Machine-learning estimates, not calculations

Calculations on Ga occupying one Hf site in the first coordination shell of Se at a site normally held by O in Hf0.5Zr0.5O2 in hafnia's polar orthorhombic form, with Hf and Zr in alternate (001) planes with ML-HSE06 yield a reaction energy gain for Ga_Hf(-1) + Se_O(+4) → Ga_Hf–Se_O(+3) of 2.54 eV.